Estimates for ideal, clean interfaces

Crystal	Theory	Remark	Work of separation [J/m²]
cubic TiRu(110)/γ-AgI(110)	estimated r2SCAN+rVV10	this method failed a lab check: work of separation	1.64
cubic GaP(111)B/cubic ZnSe(111)A	estimated r2SCAN+rVV10	-	1.91